Estimated by a model fitted to DFT

[surrogate r2SCAN+rVV10] cubic PrPt2 (100) grown on tetragonal SnF4 (001) (remark: this method failed a lab check: work of separation): W_sep = 2.6 J/m^2